Crystal & Space group & System & Functional & Result \\
\hline
ordered Mg$_{0.2}$Zn$_{0.8}$S & No. 82 & at 300 K & ML-r2SCAN+rVV10 & isotopically pure lattice thermal conductivity 20.8 W/(m K) \\
BaInGaTe$_4$ & No. 125 & - & ML-DFT-r2SCAN & mean lattice thermal conductivity with one isotope of each element at 300 K by the Boltzmann equation in r2SCAN 1.50 W/(m K) \\
PWO & No. 57 & at 300 K & ML-DFT-r2SCAN & isotopically pure lattice thermal conductivity 1.38 W/(m K) \\
Na$_4$Sr$_3$Si$_2$N$_6$ & No. 156 & at 300 K & ML-DFT-r2SCAN & isotopically pure lattice thermal conductivity 3.04 W/(m K) \\